Estimates for ideal, clean interfaces

Crystal, Method, Work of separation (WoS) [J m⁻²]
Hf3Te2(001)/AlB2-type YSi2(10-11) junction, estimated r²SCAN+rVV10, 0.45
TaN(10-10) (P-6m2)/YAg(110) junction, estimated r²SCAN+rVV10, 2.44
Fm-3m Ir(111) on Fm-3m HfB12(110), estimated r²SCAN+rVV10, 6.18
V(110)/Cu3Al(021) junction, estimated r²SCAN+rVV10, 3.9